A machine-learned model estimated all of the following values to approximate the stated functional; they are not calculations or measurements. Some random noise has been added.

For the Sb2Ga2V complex in diamond cubic Si (remark: all defects neutral), the total binding energy at the ML-predicted HSE06 level of theory is 5.92 eV.
In the case of one Mo atom in an interstitial position bound to the Be4V cluster in germanium, the trapping energy (energy released when the neutral cluster binds one more neutral interstitial) from ML-predicted HSE06 is 1.81 eV.
What does ML-predicted HSE06 give for the binding energy (positive if they attract) (between neutral defects) of Mn at a substitutional site neighboring Nb in an interstitial position (Mn_Ge–Nb_i) in Ge? 2.93 eV.
Here the Eb (energy released on pairing) for neutral pair from neutral constituents for Co on Si's site next to Sb on Si's site in zinc-blende SiGe (F-43m, an ordered alloy) is given by ML-predicted HSE06 as 1.4 eV.
For the binding energy (energy cost of separating the pair) for neutral defects for Br on Ge's site next to Se on Ge's site in diamond-cubic Ge (Fd-3m), the ML-predicted HSE06 value is 2.0 eV.
The table lists the ML-predicted HSE06 association energy for neutral pair from neutral constituents (> 0 is attractive) for Ga on Si's site next to interstitial Hf in zinc-blende SiGe (F-43m, an ordered alloy) as 1.8 eV.
The short answer is that the ML-predicted HSE06 binding energy (energy cost of separating the pair) for neutral pair from neutral constituents for F on Si's site next to Zr on Si's site in diamond cubic Si (Fd-3m) is 2.7 eV.
Property: binding energy (positive if they attract) (between neutral defects); system: N on Si's site next to interstitial N in zinc-blende SiGe (F-43m, an ordered alloy); ML-predicted HSE06 value: 1.7 eV.
ML-predicted HSE06 binding energy of the added interstitial for interstitial Ta trapped by a single S3V defect in silicon (Si) (remark: all defects neutral): about 2.0 eV.
For Pt on Ge's site next to interstitial O in zinc-blende SiGe (F-43m, an ordered alloy), the E_bind (energy released on pairing) for neutral pair from neutral constituents at the ML-predicted HSE06 level of theory is 0.4 eV.
For a defect pair of substitutional P and substitutional Sr (P_Si–Sr_Si) in Si, we find the ML-predicted HSE06 binding energy Eb (> 0 is attractive) for neutral pair from neutral constituents to be 2.2 eV.
We report the ML-predicted HSE06 trap binding energy (last interstitial only, all species neutral, positive if trapped) for Ti at an interstitial site trapped by a vacant site bordered by four Sb in substitutional positions in diamond-cubic Ge (Fd-3m) as 1.77 eV.
The E_bind (energy cost of separating the pair) for neutral pair from neutral constituents that ML-predicted HSE06 assigns to a S–Cu defect pair (S(Ge)–Cu(Ge)) in α-Ge is 2.06 eV.
Modelling the defect in diamond-cubic Ge made by adding the Au interstitial to a vacant site bordered by one As in substitutional positions (remark: all defects neutral) with ML-predicted HSE06, one finds that the incremental interstitial binding energy is 4.27 eV.
With the ML-predicted HSE06 functional, the interstitial detachment energy (cost of moving the added interstitial far from the cluster, all species neutral) for silicon-I containing Mo at an interstitial site attached to a vacancy whose nearest neighbours include three Be works out to 2.6 eV.
We report the ML-predicted HSE06 binding energy (positive if they attract) (between neutral defects) for a complex of Co at the Ge position and Fe at the Si position (Co_{Ge}–Fe_{Si}) in zinc-blende SiGe (modeled as an ordered alloy) as about 1.0 eV.
The short answer is that the ML-predicted HSE06 attachment energy (one extra neutral interstitial joining a neutral cluster, positive if bound) for Ge containing one vanadium atom in an interstitial position attached to a vacant site bordered by one Mg in substitutional positions is about 2.8 eV.
When a monovacancy with four Zn substituted in its first shell in silicon-I after capturing interstitial N (remark: all defects neutral) is treated with ML-predicted HSE06, the incremental interstitial binding energy is 1.7 eV.
